Estimates, from a fitted model

Columns: ML-estimated bulk modulus [gigapascals]; ML-estimated total thermal conductivity [W/(m K)]; ML-estimated enthalpy of formation [eV atom⁻¹]; ML-estimated volume per atom [Å^3]; ML-estimated Debye temperature θ_D [K]
NiCrOsAl intermetallic | 225 10.9 -0.25 12.82 369
iron manganese oxide (Fe$_{0.8487}$Mn$_{0.0943}$O) (Fm$\bar{3}$m) | 160 4.04 -1.5 10.22 455
neodymium bismuth selenide (Nd$_{10}$Bi$_{8}$Se$_{27}$) | 58 0.73 -1.3 26.8 202
sodium erbium phosphide (Na$_{6}$ErP$_{3}$) | 34.2 1.64 -0.69 23.4 322
PbSeSi$_{3}$O$_{9}$ | 63 1.73 -2.3 13.51 381
P2S3 | 13.7 2.91 -0.25 23.1 226
Fe0.92Mn0.08 | 148 39.1 0.01 12.00 445
Br3N (Pm-3m) | 8.3 1.37 0.22 29.9 121
magnesium nickel oxide (Mg$_{0.06}$Ni$_{0.94}$O) | 192 17.2 -1.3 9.15 609
Ir0.78Cr0.22O2 | 289 45.0 -1.1 10.41 466
Ti$_{0.72}$Cr$_{0.28}$ intermetallic | 123 9.6 0.00 15.79 351
TiCa$_{2}$SiS$_{6}$ | 49.9 0.95 -1.7 21.3 353
niobium hafnium aluminum carbide (NbHfAlC) (P6$_{3}$/mmc) | 174 27.9 -0.70 15.14 474
FeSb2S | 74 4.23 -0.30 20.4 294
TiWFe intermetallic (P6$_{3}$/mmc) | 221 21.2 -0.18 14.33 379
MnAsZnF | 64 3.74 -1.3 16.25 292